{"formula": "cubic Ni2PtGa", "sg": "No. 225", "case": "(110) surface plane", "xc": "ML-RPBE", "carbon adsorption energy calculated with the RPBE functional [eV]": 2.12}
{"formula": "La2Ni3AuAs4", "sg": "P-4m2", "case": "(100) surface", "xc": "ML-r2SCAN", "r²SCAN adsorption energy of C [eV]": 2.98}
{"formula": "rhombohedral MnNi4Sn", "sg": "No. 166", "case": "(0001) surface plane", "xc": "ML-RPBE", "hydrogen adsorption energy calculated with the RPBE functional [eV]": -0.42}
{"formula": "monoclinic RaSr5Te6", "sg": "No. 12", "case": "(021) surface plane", "xc": "an ML model of the study of adsorption in HSE06+D4 (starting from r²SCAN+rVV10's structures)", "energy of adsorption of CO from the D4-corrected HSE06 hybrid functional [eV]": -0.45}
{"formula": "tetragonal MoPt6Ga", "sg": "No. 123", "case": "(112) surface plane", "xc": "ML-BEEF-vdW, on RPBE's structures", "O adsorption energy (BEEF-vdW) [eV]": -0.33}
{"formula": "cubic TiCu3", "sg": "No. 221", "case": "(110) surface plane", "xc": "ML-r2SCAN", "*OH adsorption energy ΔE from r2SCAN [eV]": -1.89}
{"formula": "orthorhombic Li8As2Po", "sg": "No. 71", "case": "(114) surface plane", "xc": "ML-RPBE", "nitrogen adsorption energy calculated with the RPBE functional [eV]": 1.28}
{"formula": "hexagonal Ge5Ga4", "sg": "No. 193", "case": "(10-10) surface plane", "xc": "an ML model of the study of adsorption in HSE06+D4 (starting from r²SCAN's structures)", "energy of adsorption of CO from the D4-corrected HSE06 hybrid functional [eV]": -0.55}
{"formula": "orthorhombic BaSrScZn6", "sg": "No. 29", "case": "(011) surface plane", "xc": "an ML model of the study of adsorption in HSE06 (starting from r²SCAN's structures)", "HSE06 adsorption energy of N [eV]": -1.16}
{"formula": "monoclinic La3Mg7Ge4", "sg": "No. 12", "case": "(11-2) surface plane", "xc": "ML-RPBE", "hydrogen adsorption energy calculated with the RPBE functional [eV]": -0.64}
{"formula": "tetragonal PaAu", "sg": "No. 123", "case": "(101) surface plane", "xc": "ML-RPBE", "oxygen adsorption energy calculated with the RPBE functional [eV]": -2.34}
{"formula": "cubic Na2Pt3As", "sg": "No. 212", "case": "(111) surface plane", "xc": "ML-RPBE", "ΔE_CH3* (RPBE) [eV]": 0.53}